These calculated values have been blurred a little, so none is exact

θ-aluminum(III) oxide, Hf(Al)-N(O) by approximate HSE06 → pairing energy (neutral defects, energy released on pairing) 3.78 eV
SiC in F-43m, B migration by the vacancy mechanism, 3C, on Si's site, paired with a vacancy of Si, charge 0, unpaired electrons: 1 by approximate HSE06 → energy barrier for three-dimensional migration 7.41 eV